{"compound": "BaCa2ZnO4", "space_group": "Cmcm", "method": "ML-r2SCAN", "m_h* [m0]": 2.7}
{"compound": "K2GdGaSi4O12", "space_group": "C2/c", "method": "ML-r2SCAN", "m_h* [m0]": 9}
{"compound": "NaBaNbS4", "space_group": "P2_1/m", "method": "ML-r2SCAN+rVV10", "m_h* [m0]": 1.3}
{"compound": "C8H10N4CdO6S2", "space_group": "P-1", "method": "ML-r2SCAN+rVV10", "m_h* [m0]": 9}
{"compound": "C6H10ClN3", "space_group": "C2/c", "method": "ML-r2SCAN+rVV10", "m_h* [m0]": 7}
{"compound": "CuAg7I2Br6", "space_group": "R3m", "method": "ML-r2SCAN", "m_h* [m0]": 1.5}
{"compound": "Bi2MgSe4", "space_group": "R-3m", "method": "ML-r2SCAN+rVV10", "m_h* [m0]": 0.6}
{"compound": "BaY2Te4", "space_group": "Im-3", "method": "ML-r2SCAN+rVV10", "m_h* [m0]": 0.5}
{"compound": "La3CuO2S3", "space_group": "Pnma", "method": "ML-r2SCAN", "m_h* [m0]": 1.2}
{"compound": "K3GaO3", "space_group": "C2/m", "method": "ML-r2SCAN", "m_h* [m0]": 15}
{"compound": "Ca4Cu3SnS9", "space_group": "P2_1", "method": "ML-r2SCAN", "m_h* [m0]": 3}
{"compound": "Ca8Sc3Cu4Mo3O22", "space_group": "Pm", "method": "ML-r2SCAN+U", "m_h* [m0]": 5}
{"compound": "Li2WO3", "space_group": "Fddd", "method": "ML-r2SCAN", "m_h* [m0]": 2.7}
{"compound": "LiSr2Al(CN2)4", "space_group": "P212121", "method": "ML-r2SCAN", "m_h* [m0]": 4}
{"compound": "SrGdCuTe3", "space_group": "Cmcm", "method": "ML-r2SCAN+rVV10", "m_h* [m0]": 0.6}
{"compound": "Cu5Si4Ge6Pt5O35", "space_group": "C2/m", "method": "ML-r2SCAN+rVV10, without spin-orbit coupling, averaged at 300 K, over all directions", "average hole effective mass [m0]": 5}